These calculated values have been blurred a little, so none is exact

Si, Bi–Si defect pair (Bi_Si–Si_i) | approximate HSE06 | binding energy (positive if they attract) (Bi_Si(+1) + Si_i(-1) → Bi_Si–Si_i(0)) 0.2 eV
cubic BAs, As–Si defect pair (As_B–Si_B) | approximate HSE06 | binding energy (positive if they attract) (As_B(0) + Si_B(+1) → As_B–Si_B(+1)) -0.19 eV
C [No. 227], Si–Si defect pair (Si_C–Si_C) | approximate HSE06 | binding energy (positive if they attract) (Si_C(0) + Si_C(0) + 2 e⁻ → Si_C–Si_C(-2)) -2.27 eV
monoclinic ZrO2 [No. 14], Ga–vacancy defect pair (Ga_Zr–V_O) | approximate HSE06 | binding energy (positive if they attract) (Ga_Zr(-1) + v_O(0) → Ga_Zr–v_O(-1)) 1.83 eV
α-Al2O3 [R-3c], La on Al's site next to La on Al's site | approximate HSE06 | binding energy (positive if they attract) (La_Al(0) + La_Al(+1) → La_Al–La_Al(+1)) 0.89 eV
GaN, Li–F defect pair (Li_Ga–F_i) | approximate HSE06 (remark: Li_Ga–F_i(0) can rearrange into a lower defect; Li_Ga–F_i can rearrange into a lower defect; F_i can rearrange into a lower defect) | binding energy (positive if they attract) (Li_Ga(-1) + F_i(+1) → Li_Ga–F_i(0)) 2.44 eV
4H-SiC [P63mc], O on C's site next to P on Si's site | approximate HSE06 | binding energy (positive if they attract) (between neutral defects) 1.79 eV
hexagonal La2O3 [No. 164], Ge–vacancy defect pair (Ge_La–V_O) | approximate HSE06 | binding energy (positive if they attract) (Ge_La(+1) + v_O(+2) → Ge_La–v_O(+3)) 0.67 eV